Estimated by a model fitted to DFT

ML-estimated HSE06 hybrid DFT run on zinc-blende GaAs [F-43m], interstitial Be next to interstitial C (remark: shallow levels aren't counted) finished: transition level above valence band (+1/0) = 0.89 eV
ML-predicted HSE06 hybrid DFT run on ferroelectric orthorhombic HfO2, K_i-Mo_Hf associate (remark: shallow levels aren't counted) finished: transition level above valence band (-3/-4) = 5.75 eV
estimated HSE06 hybrid DFT run on 4H-SiC, Sb_Si-O_C associate (remark: shallow levels aren't counted) finished: transition level above valence band (+2/+1) = 0.92 eV
ML-predicted HSE06 hybrid DFT run on C [Fd-3m, No. 227], Ga_C-Ga_C associate (remark: shallow levels aren't counted) finished: transition level above valence band (+1/0) = 0.66 eV
ML-predicted HSE06 hybrid DFT run on cubic Y2O3, Li_i-F_O associate (remark: shallow levels aren't counted) finished: transition level above valence band (0/-1) = 5.61 eV
surrogate HSE06 hybrid DFT run on corundum (Al2O3), N_O-Lu_Al associate (remark: shallow levels aren't counted) finished: transition level above valence band (+1/0) = 1.72 eV
ML-predicted HSE06 hybrid DFT run on beta-Si3N4, Zr_Si-Sn_Si associate (remark: shallow levels aren't counted) finished: transition level above valence band (+1/0) = 0 eV
estimated HSE06 hybrid DFT run on Si, K_i-Se_Si associate (remark: shallow levels aren't counted) finished: transition level above valence band (+3/+2) = 0.01 eV
surrogate HSE06 hybrid DFT run on bixbyite In2O3 [Ia-3, No. 206], Be_In-Al_In associate (remark: shallow levels aren't counted) finished: transition level above valence band (0/-1) = 1.33 eV
ML-HSE06 hybrid DFT run on AlN, Mn_i-Ga_Al associate (remark: shallow levels aren't counted) finished: transition level above valence band (+1/0) = 3.25 eV
ML-predicted HSE06 hybrid DFT run on zircon (ZrSiO4), Zn_Zr-Si_Zr associate (remark: shallow levels aren't counted) finished: transition level above valence band (-3/-4) = 5.89 eV
ML-estimated HSE06 hybrid DFT run on α-quartz GeO2, S_O-Na_Ge associate (remark: shallow levels aren't counted) finished: transition level above valence band (+2/+1) = 1.69 eV
surrogate HSE06 hybrid DFT run on MgO, V_O-As_O associate (remark: shallow levels aren't counted) finished: transition level above valence band (0/-1) = 4.4 eV
ML-HSE06 hybrid DFT run on CuAu-I ordered InGaAs2 [P-4m2, No. 115], Ni_i-F_i associate, long-range-ordered alloy (remark: shallow levels aren't counted) finished: transition level above valence band (+1/0) = 0.22 eV
estimated HSE06 hybrid DFT run on CaF2 [Fm-3m, No. 225], K_Ca-Ga_Ca associate (remark: shallow levels aren't counted) finished: transition level above valence band (+2/+1) = 0.67 eV
surrogate HSE06 hybrid DFT run on α-SnO [P4/nmm], As on O's site next to interstitial N (remark: shallow levels aren't counted) finished: transition level above valence band (+1/0) = 0.05 eV